Estimates for ideal, clean interfaces

[surrogate r2SCAN+rVV10] Cmcm YSi(010) on C2/c CaGa4O7(20-1) (remark: this method failed a lab check: work of separation): work of separation = 2.38 J/m²
[surrogate r2SCAN+rVV10] film of cubic Ca(110) on hexagonal ZrNi3(10-10): work of separation = 2.56 J/m²
[surrogate r2SCAN+rVV10] Fm-3m Cu(110) on I4/m Hf5Te4(100): work of separation = 1.32 J/m²
[surrogate r2SCAN+rVV10] Fm-3m Pd(110) on P4/mmm FeNi(101): work of separation = 3.85 J/m²
[surrogate r2SCAN+rVV10] film of orthorhombic PtGe2(010) on monoclinic CoGe(110): work of separation = 2.82 J/m²
[surrogate r2SCAN+rVV10] film of tetragonal TiAlN2(001) [rock salt (100)] on orthorhombic Sr2In2O5(100) (remark: this method failed a lab check: work of separation): work of separation = 3.49 J/m²
[surrogate r2SCAN+rVV10] InTaO4(−111)–Os(0001) interface (remark: this method failed a lab check: a work of adhesion's change between two substrates): work of separation = 1.55 J/m²
[surrogate r2SCAN+rVV10] film of β-Ta2N(0001) on monoclinic Pd7Se2(100): work of separation = 4.53 J/m²